Surrogate-model predictions

{"compound": "Pm-3n Mo3Ga(100) on R-3m BaTiF6(01-12)", "method": "ML-estimated r²SCAN+rVV10", "remark": "this method failed a lab check: work of separation", "interface separation energy [J m⁻²]": 0.93}
{"compound": "Pnma ThSe2(100) with a Fd-3m LiGa(100) overlayer", "method": "ML-estimated r²SCAN+rVV10", "remark": "this method failed a lab check: work of separation", "interface separation energy [J m⁻²]": 0.85}
{"compound": "P4/nmm BiOF(001) with a P4_2/n Nb3Si(100) overlayer", "method": "ML-estimated r²SCAN+rVV10", "remark": "this method failed a lab check: work of separation", "interface separation energy [J m⁻²]": 1.36}
{"compound": "Imma Zn2SnO4(010) [spinel (110)] with a Pm-3m VTc(100) overlayer", "method": "ML-estimated r²SCAN+rVV10", "remark": "this method failed a lab check: work of separation", "interface separation energy [J m⁻²]": 4.46}
{"compound": "Sc(0001) coating on NbN(110) (rock salt type)", "method": "ML-estimated r²SCAN+rVV10", "remark": "this method has passed no lab check, and failed one on pairs that react", "work of interfacial separation per unit area [J m⁻²]": 4.15}
{"compound": "Pnma YF3(010) on R-3m RbPrSe2(10-14)", "method": "ML-estimated r²SCAN+rVV10", "interface separation energy [J m⁻²]": 0.48}
{"compound": "P6_422 TaSi2(0001) with a P6_3/mmc Ta4AlC3(0001) overlayer", "method": "ML-estimated r²SCAN+rVV10", "interface separation energy [J m⁻²]": 5.01}
{"compound": "F-43m ZnS(100) with an I4/mmm VNi3(001) overlayer", "method": "ML-estimated r²SCAN+rVV10", "remark": "this method failed a lab check: work of separation", "interface separation energy [J m⁻²]": 2.63}